Estimates for ideal, clean interfaces

{"compound": "rhombohedral PdCoO2(01-12)/cubic Li2S(110) interface", "method": "estimated r2SCAN+rVV10", "remark": "this method failed a lab check: work of separation", "work per unit area to separate the interface into two free surfaces [J/m²]": 0.93}
{"compound": "P42/mmc PtS(101) on Pm-3m BaSnO3(110)", "method": "estimated r2SCAN+rVV10", "work per unit area to separate the interface into two free surfaces [J/m²]": 1.14}
{"compound": "hexagonal La(0001)/tetragonal ZnGeP2(110) interface", "method": "estimated r2SCAN+rVV10", "remark": "this method failed a lab check: work of separation", "work per unit area to separate the interface into two free surfaces [J/m²]": 2.45}
{"compound": "cubic TaN(100)/orthorhombic HfSi2(010) interface", "method": "estimated r2SCAN+rVV10", "work per unit area to separate the interface into two free surfaces [J/m²]": 2.7}
{"compound": "Ag(001) on top of BeAl2O4(101) (olivine type)", "method": "estimated r2SCAN+rVV10", "remark": "this method failed a lab check: a work of adhesion's change between two substrates", "reversible work per unit area to separate the interface into two free surfaces [J/m²]": 0.85}
{"compound": "Pm-3m MgAg(100) on I4/mmm ZrAl3(001)", "method": "estimated r2SCAN+rVV10", "work per unit area to separate the interface into two free surfaces [J/m²]": 2.11}
{"compound": "tetragonal PrOBr(001)/cubic Li3Sb(100) interface", "method": "estimated r2SCAN+rVV10", "work per unit area to separate the interface into two free surfaces [J/m²]": 0.3}
{"compound": "tetragonal FePt(101)/hexagonal TaSi2(10-10) interface", "method": "estimated r2SCAN+rVV10", "work per unit area to separate the interface into two free surfaces [J/m²]": 3.54}
{"compound": "cubic SrPd2(100)/L12 NbRh3(100) interface", "method": "estimated r2SCAN+rVV10", "work per unit area to separate the interface into two free surfaces [J/m²]": 3.61}
{"compound": "B1 KI(100)/rhombohedral CaMgC2O6(10-14) interface", "method": "estimated r2SCAN+rVV10", "work per unit area to separate the interface into two free surfaces [J/m²]": 0.38}
{"compound": "monoclinic HfO2(10-1)/scheelite-type SrZnF4(101) interface", "method": "estimated r2SCAN+rVV10", "work per unit area to separate the interface into two free surfaces [J/m²]": 1.65}
{"compound": "2H-AgAlO2(10-10)/brownmillerite Ba2In2O5(100) interface", "method": "estimated r2SCAN+rVV10", "work per unit area to separate the interface into two free surfaces [J/m²]": 1.31}
{"compound": "fcc Cu(110)/α-Ta(100) interface", "method": "estimated r2SCAN+rVV10", "work per unit area to separate the interface into two free surfaces [J/m²]": 4.06}
{"compound": "P4/mmm FePd(001) on I-4 ZnGa2S4(100)", "method": "estimated r2SCAN+rVV10", "remark": "this method failed a lab check: work of separation", "work per unit area to separate the interface into two free surfaces [J/m²]": 1.91}
{"compound": "tetragonal Zr3Si(100)/B20 PdGa(100) interface", "method": "estimated r2SCAN+rVV10", "work per unit area to separate the interface into two free surfaces [J/m²]": 3.05}
{"compound": "cubic CsPbCl3(100)/orthorhombic SrZnO2(001) interface", "method": "estimated r2SCAN+rVV10", "work per unit area to separate the interface into two free surfaces [J/m²]": 1.24}
{"compound": "cuprite Cu2O(111)/orthorhombic Li2PdO2(011) interface", "method": "estimated r2SCAN+rVV10", "work per unit area to separate the interface into two free surfaces [J/m²]": 1.16}
{"compound": "Pm-3m VRh3(100) on P63/mmc Ti(0001)", "method": "estimated r2SCAN+rVV10", "work per unit area to separate the interface into two free surfaces [J/m²]": 5.9}
{"compound": "orthorhombic BaPd(010)/tetragonal KAlF4(001) interface", "method": "estimated r2SCAN+rVV10", "remark": "this method failed a lab check: work of separation", "work per unit area to separate the interface into two free surfaces [J/m²]": 0.25}
{"compound": "rhombohedral KNdS2(10-14)/tetragonal AlInP2(100) [zincblende (110)] interface", "method": "estimated r2SCAN+rVV10", "work per unit area to separate the interface into two free surfaces [J/m²]": 0.64}
{"compound": "fcc Rh(111)/rhombohedral CrGeTe3(0001) interface", "method": "estimated r2SCAN+rVV10", "remark": "this method failed a lab check: work of separation", "work per unit area to separate the interface into two free surfaces [J/m²]": 1.51}
{"compound": "cubic CaF2(111)/hexagonal perovskite Ba5Ta4O15(0001) interface", "method": "estimated r2SCAN+rVV10", "work per unit area to separate the interface into two free surfaces [J/m²]": 0.38}
{"compound": "cubic BaNbO3(100)/rhombohedral HgIn(10-14) interface", "method": "estimated r2SCAN+rVV10", "work per unit area to separate the interface into two free surfaces [J/m²]": 1.07}
{"compound": "Pm-3m Fe4N(100) on Fm-3m TiN(100)", "method": "estimated r2SCAN+rVV10", "work per unit area to separate the interface into two free surfaces [J/m²]": 3.11}